Estimates, from a fitted model

# ML-estimated elastic constant C13 [GPa]; ML-estimated atomic volume [Å³]
TbMgSi: 38.9, 21.8
RbYF4: 30.3, 16.74
Ti₃C₂: 87, 12.02
Ti₀.₈Hf₀.₂: 69, 18.56
B₂Mo₅Sb: 190, 13.41
K₃S₂NO₈: 16.7, 15.28
NaBrF₆: 11.6, 14.64
NbP₂: 95, 15.59